# Values estimated by a neural network (not calculations)

| Compound | Space group | Method | Poisson coefficient |
|---|---|---|---|
| Ni1 Sn4 | No. 14 | ML-DFT-r2SCAN | 0.318 |
| La3 Pd2 Sn3 | No. 63 | ML-DFT-r2SCAN | 0.299 |
| Co1 Hf2 Mg1 | No. 116 | ML-DFT-r2SCAN | 0.269 |
| ordered Zr$_3$Te$_{0.5}$Se$_{0.5}$ | No. 148 | ML-DFT-r2SCAN | 0.312 |
| Bi1 Mg3 Sc4 | No. 12 | ML-DFT-r2SCAN | 0.290 |
| Mg1 Si1 | No. 62 | ML-DFT-r2SCAN | 0.267 |
| Hg5 Rh6 Sr1 Ti2 Y4 | No. 123 | ML-DFT-r2SCAN | 0.341 |
| Mg3GaN3 | P63/mmc | ML-DFT-r2SCAN | 0.266 |
| ScIr4Zr3 | P4/mmm | ML-DFT-r2SCAN | 0.351 |
| ScMoN | P4/nmm | ML-DFT-r2SCAN | 0.252 |
| Co4 La5 Mg1 | No. 123 | ML-DFT-r2SCAN | 0.293 |
| Hf6 Ir5 V1 | No. 150 | ML-DFT-r2SCAN | 0.337 |
| La2BiS | R-3m | ML-DFT-r2SCAN | 0.262 |
| Ba1 P1 V1 | No. 129 | ML-r2SCAN+rVV10 | 0.293 |
| Au1 Nb2 Ni1 | No. 123 | ML-DFT-r2SCAN | 0.346 |
| Ga1 O1 Sc1 | No. 129 | ML-DFT-r2SCAN | 0.327 |
| Ca3In2Ag4 | C2/m | ML-DFT-r2SCAN | 0.328 |
| Al9Fe5Tc3Ir4 | Cmcm | ML-DFT-r2SCAN | 0.274 |
| La3ScZn4 | P31m | ML-DFT-r2SCAN | 0.302 |
| Cu2 F2 O7 P2 Tl2 | No. 15 | ML-DFT-r2SCAN | 0.301 |
| CaThCo4As4 | R3m | ML-DFT-r2SCAN | 0.277 |
| Cu1 Ni2 Sb4 | No. 12 | ML-DFT-r2SCAN | 0.305 |
| Au4 Mg1 Sc2 Y1 | No. 166 | ML-DFT-r2SCAN | 0.347 |
| Cu2 Mn3 O6 | No. 148 | ML-DFT-r2SCAN | 0.349 |